Rough figures, taken from calculations and perturbed at random

Q: What does approximate HSE06 give for the N_O-Ti_Zr complex in m-ZrO2 (remark: N_O–Ti_Zr(+5) may not be converged)?
A: The binding energy (positive if they attract) (N_O(+5) + Ti_Zr(0) → N_O–Ti_Zr(+5)) is 0.87 eV.

Q: What does approximate HSE06 give for the nearest-neighbour pair of H at an interstitial site and one Sc atom in place of a host Hf atom in monoclinic HfO2?
A: The +1/0 thermodynamic level (from VBM) is -0.1 eV.

Q: What does approximate HSE06 give for a single C atom replacing Si as a nearest neighbour of the H_i defect in 4H-SiC?
A: The +1/0 charge-state transition energy above the VBM is 1.62 eV.

Task: estimate the approximate HSE06 result for the 1NN complex of a single Sb atom replacing Si with an interstitial F atom in diamond cubic Si [Fd-3m].
Answer: fixed-charge binding energy (q = +2) -0.55 eV

Q: What does approximate HSE06 give for substitutional Ca on the Ga site and an extra F atom between lattice sites side by side in wurtzite GaN [P63mc] (remark: Ca_Ga–F_i can rearrange into a lower defect; F_i can rearrange into a lower defect)?
A: The stabilization energy of the pair in Ca_Ga(-1) + F_i(0) → Ca_Ga–F_i(-1) is 1.09 eV.

Q: What does approximate HSE06 give for C on Al's site next to interstitial H in α-Al2O3 (remark: C_Al–H_i(-4) can rearrange into a lower defect; some electrons of C_Al–H_i(-4) may be the host's own; C_Al–H_i(-4) may not be converged; the host may rearrange around C_Al–H_i(-3))?
A: The transition level for -3/-4 relative to the VBM is 7.37 eV.

Task: estimate the approximate HSE06 result for substitutional C on the S site with P occupying one S site as its nearest neighbour in 2H-MoS2 (remark: C_S–P_S(-2) has its parts in two layers; C_S–P_S(-3) has its parts in two layers; at or just beyond a band edge in HSE06).
Answer: CBM-referenced depth of ε(-2/-3) 0.05 eV

Q: What does approximate HSE06 give for substitutional lithium on the gallium sublattice beside iron in place of one gallium atom in monoclinic Ga2O3?
A: The +2/+1 thermodynamic level (from VBM) is 0.35 eV.

Q: What does approximate HSE06 give for Sc_Zn + V_Zn complex in charge state -1 in ZnO [P63mc] (wurtzite)?
A: The migration barrier (within the (0 0 1) plane) is 1.56 eV.

Task: estimate the approximate HSE06 result for interstitial N beside Sc on the Al site in wurtzite AlN.
Answer: +1/0 ionization level above the VBM 2.19 eV

Q: What does approximate HSE06 give for the N-on-O substitution as a nearest neighbour of the S-on-O substitution in α-quartz SiO2 [P3221] (remark: the host may rearrange around N_O–S_O(+2))?
A: The binding energy of the pair in charge state +2 is 1.66 eV.

Q: What does approximate HSE06 give for the Ga-on-As substitution and C substituting for As on neighbouring sites in zinc-blende GaAs?
A: The complex binding energy for total charge 0 is 0.27 eV.